Machine-learning estimates, not calculations

[ML-estimated HSE06] α-alumina, Sn incorporated on the Al sublattice next to Y incorporated on the Al sublattice (Sn_{Al}–Y_{Al}): E_b (positive means attraction) for Sn_{Al} (q = -1) + Y_{Al} (q = 0) + 2 e⁻ → (Sn_{Al}–Y_{Al}) (q = -3) = 0.38 eV
[ML-estimated HSE06] ferroelectric orthorhombic hafnium oxide, W incorporated on the Hf sublattice next to Y incorporated on the Hf sublattice (W_{Hf}–Y_{Hf}): E_b (positive means attraction) for W_{Hf} (q = +1) + Y_{Hf} (q = -1) → (W_{Hf}–Y_{Hf}) (q = 0) = 0.3 eV
[surrogate HSE06] wurtzite GaN [P63mc], C on Ga's site next to Zr on Ga's site: E_b (positive means attraction) for C_{Ga} (q = +1) + Zr_{Ga} (q = +1) + 2 e⁻ → (C_{Ga}–Zr_{Ga}) (q = 0) = 0.79 eV
[surrogate HSE06] 3C-SiC [F-43m], Ge on C's site next to interstitial H: E_b (positive means attraction) for neutral pair from neutral constituents = 0.33 eV
[ML-estimated HSE06] wurtzite ZnO [P63mc], Re on Zn's site next to Ti on Zn's site: E_b (positive means attraction) for neutral pair from neutral constituents = -0.3 eV
[ML-HSE06] IGZO [P2/m], Ba incorporated on the Zn sublattice next to Sc incorporated on the Zn sublattice (Ba_{Zn}–Sc_{Zn}), ordered alloy structure: E_b (positive means attraction) for Fermi energy at the conduction band edge = 0.16 eV
[ML-HSE06] molybdenite (molybdenum disulfide) [P63/mmc], K incorporated on the Mo sublattice next to a Li interstitial defect (K_{Mo}–Li_{i}): E_b (positive means attraction) for K_{Mo} (q = -2) + Li_{i} (q = +1) → (K_{Mo}–Li_{i}) (q = -1) = 1.06 eV
[ML-estimated HSE06] ZB gallium arsenide, Al incorporated on the Ga sublattice next to Fe incorporated on the Ga sublattice (Al_{Ga}–Fe_{Ga}): E_b (positive means attraction) for Al_{Ga} (q = 0) + Fe_{Ga} (q = 0) → (Al_{Ga}–Fe_{Ga}) (q = 0) = 0.03 eV
[ML-estimated HSE06] hexagonal lanthanum oxide, Cd incorporated on the La sublattice next to Fe incorporated on the La sublattice (Cd_{La}–Fe_{La}): E_b (positive means attraction) for Cd_{La} (q = -1) + Fe_{La} (q = 0) → (Cd_{La}–Fe_{La}) (q = -1) = 0.19 eV
[surrogate HSE06] β-gallium oxide [C2/m], P incorporated on the O sublattice next to S incorporated on the O sublattice (P_{O}–S_{O}): E_b (positive means attraction) for P_{O} (q = +3) + S_{O} (q = +2) → (P_{O}–S_{O}) (q = +5) = -0.13 eV
[ML-HSE06] hexagonal boron nitride, Ca incorporated on the B sublattice next to a H interstitial defect (Ca_{B}–H_{i}): E_b (positive means attraction) for Ca_{B} (q = -1) + H_{i} (q = +1) → (Ca_{B}–H_{i}) (q = 0) = 3.63 eV
[estimated HSE06] rhombohedral lanthanum aluminate, Mn incorporated on the La sublattice next to a native Al interstitial (Mn_{La}–Al_{i}): E_b (positive means attraction) for Mn_{La} (q = -2) + Al_{i} (q = +1) → (Mn_{La}–Al_{i}) (q = -1) = 2.93 eV
[ML-HSE06] fluorite calcium fluoride, Ta incorporated on the Ca sublattice next to a Li interstitial defect (Ta_{Ca}–Li_{i}): E_b (positive means attraction) for Ta_{Ca} (q = +2) + Li_{i} (q = +1) → (Ta_{Ca}–Li_{i}) (q = +3) = -0.56 eV
[estimated HSE06] ordered Hf0.5Zr0.5O2 [Pc], Al incorporated on the Hf sublattice next to a Fe interstitial defect (Al_{Hf}–Fe_{i}), ordered alloy structure: E_b (positive means attraction) for Al_{Hf} (q = -1) + Fe_{i} (q = +1) → (Al_{Hf}–Fe_{i}) (q = 0) = 0.9 eV
[ML-estimated HSE06] cubic yttrium oxide, Na incorporated on the Y sublattice next to Sr incorporated on the Y sublattice (Na_{Y}–Sr_{Y}): E_b (positive means attraction) for Na_{Y} (q = 0) + Sr_{Y} (q = 0) → (Na_{Y}–Sr_{Y}) (q = 0) = 0.9 eV
[ML-predicted HSE06] cuprous oxide [Pn-3m], Y incorporated on the Cu sublattice next to an O monovacancy (Y_{Cu}–V_{O}): E_b (positive means attraction) for neutral pair from neutral constituents = 0.37 eV